Machine-learning estimates, not calculations

compound & symmetry & system & method & remark & result \\
\hline
HfZrO4 & Pc & Ta substituting for Hf next to B substituting for Hf, an ordered alloy & estimated HSE06 & shallow levels aren't counted & transition level above valence band (0/-1) 4.89 eV \\
monoclinic ZrO2 & - & extra N atom between lattice sites adjacent to a single Y atom replacing Zr & estimated HSE06 & shallow levels aren't counted & +3/+2 level relative to the VBM 0.25 eV \\
zinc-blende SiGe & F-43m & vanadium (V, which isn't a vacancy) on Ge's site next to interstitial Fe, an ordered alloy & ML-estimated HSE06 hybrid DFT & shallow levels aren't counted & E(+2/+1) - E$_{VBM}$ 0.11 eV \\
4H-SiC & - & interstitial O atom directly beside Al substituting for C & surrogate HSE06 & shallow levels aren't counted & transition level for 0/-1 relative to the VBM 2.02 eV \\
corundum (Al2O3) & - & interstitial Li immediately neighbouring the Sn_Al substitutional defect & surrogate HSE06 & shallow levels aren't counted & transition level above valence band (0/-2) 7.52 eV \\
cubic GaAs & - & F_As-Ga_As complex & surrogate HSE06 & shallow levels aren't counted & E(+2/+1) − E_VBM 0.03 eV \\
α-quartz SiO2 & - & Sn at a site normally held by Si next to Nb substituting for Si & estimated HSE06 & shallow levels aren't counted & thermodynamic charge transition level (0/-1) from the valence band 5.4 eV \\
wurtzite GaN & - & substitutional Cl on the N sublattice paired with O at a N site & ML-estimated HSE06 & shallow levels aren't counted & position of the +3/+1 level above the VBM 2.5 eV \\
monoclinic HfO2 & - & nearest-neighbor pair of a missing hafnium atom and substitutional barium on the hafnium sublattice & ML-HSE06 & shallow levels aren't counted & transition level above valence band (-2/-4) 2.4 eV \\
InGaZnO4 & P2/m & Mn-on-Ga substitution directly beside the Zn monovacancy, an ordered alloy & ML-estimated HSE06 & shallow levels aren't counted & (+2/+1) level measured from the valence band maximum 0.76 eV \\
c-Si & - & Ag on Si's site next to As on Si's site & surrogate HSE06 & shallow levels aren't counted & ε(+1/0) − E_V 0.32 eV \\
β-Si3N4 & - & yttrium atom occupying a silicon site next to interstitial oxygen & ML-predicted HSE06 & shallow levels aren't counted & transition level above valence band (+1/0) 0.31 eV \\
wurtzite AlN & P63mc & nearest-neighbor pair of a Mo atom occupying an Al site and substitutional Cl on the N sublattice & ML-HSE06 & shallow levels aren't counted & (+5/+4) level measured from the valence band maximum 0.12 eV \\